# Values estimated by a neural network for possibly hypothetical materials

| crystal | space group | system | method | result |
|---|---|---|---|---|
| NaLaSeS | R3m | - | ML-r2SCAN+rVV10 | mh* (∥ c) 1.84 m₀ |
| La2EuS4 | I-42d | at 300 K | ML-r²SCAN | volumetric specific heat at constant volume 1.61 MJ/(m³ K) |
| fcc Rh (100) on top of chalcopyrite MgGeAs2 (001) | - | - | ML-r2SCAN+rVV10 | interface dipole potential step ΔV 0.25 eV |
| monoclinic CuLa2Mg2Sn2Sr | Pm, No. 6 | - | ML-r²SCAN | imaginary relative permittivity (2nk) at 633 nm 21.1 |
| cubic Ru7Sb6Th4 | Im-3m, No. 229 | - | ML-r²SCAN | Debye temperature 327 K |
| ThPt5Al | P4/mmm | - | ML-r²SCAN | volume-normalised absorption cross-section of a small spherical particle in water over 400–700 nm 9.2 μm²/μm³ |
| Co2TaZn | Cmcm | - | ML-r²SCAN | reflectance at a wavelength of 633 nm 52.4 % |
| cubic Gd2Mn2O7 | Fd-3m, No. 227 | - | ML-r2SCAN+U | energy gain of the FM state over the most stable alternative spin configuration 6 meV per magnetic atom |